Crystal, Symmetry, Functional, Bulk modulus [GPa]
NaAl2Hf2N5, P-31c, ML-r²SCAN, 161